| Compound | Symmetry | Functional | Energy distance from the lowest conduction band to the next [eV] |
|---|---|---|---|
| ScAgGeSe3 | P4/mmm | ML-r2SCAN | 0.2 |
| BaZrInOF5 | P21 | ML-r2SCAN | 0.1 |
| Fr2ThBr6 | Fm-3m | ML-r2SCAN+rVV10 | 0.0 |
| Cd2H3Br | P-3m1 | ML-r2SCAN | 1.9 |
| GaPSe4 | P222 | ML-r2SCAN+rVV10 | 0.1 |
| Lu2MoO6 | P321 | ML-r2SCAN | 0.0 |
| Rb3K3MgI8 | R-3m | ML-r2SCAN+rVV10 | 0.8 |
| Mg4As2S | I4/mmm | ML-r2SCAN | 0.5 |